Estimates for ideal, clean interfaces

1. trigonal TiTe$_2$(0001)/cubic BP(111)A interface: estimated r2SCAN+rVV10 (remark: this method failed a lab check: work of separation) interface separation energy 0.6 J/m^2
2. face-centered cubic Pt(110)/cubic PbTe(111) interface: estimated r2SCAN+rVV10 (remark: this method failed a lab check: work of separation) interface separation energy 2.2 J/m^2